Learned estimates of DFT results (not calculations)

formula  space group  method  mean sound velocity vm [km/s]
Mg4ScCd9Pd20  I212121  ML-r2SCAN meta-GGA  2.34
Ba6AsP2S  P21/c, No. 14  ML-r2SCAN+rVV10  1.83
Ba4As2O  Pbcm, No. 57  ML-r2SCAN+rVV10  2.13
BiAu2(AsO4)4  C2/m, No. 12  ML-r2SCAN meta-GGA  2.44
NiSnSe3  C2/m, No. 12  ML-r2SCAN+rVV10  1.75
BaIrSn3  I4mm, No. 107  ML-r2SCAN meta-GGA  2.23
Ca6Ga2ReO12  C2/m  ML-r2SCAN meta-GGA  4.24
Pd2SnS3  P-62m, No. 189  ML-r2SCAN meta-GGA  2.22